A fitted model's guesses for possibly hypothetical materials (not simulated directly)

According to ML-r2SCAN, IrSn on InGaP2(001) has an interface energy per unit area of 0.6 J/m².
At the ML-r²SCAN+rVV10 with HSE06 band edges level, the Ag (111) (Fm-3m)/ZrGeO4 (001) (I4_1/a) interface (remark: this method failed a lab check) shows an n-type Schottky barrier height of 1.2 eV.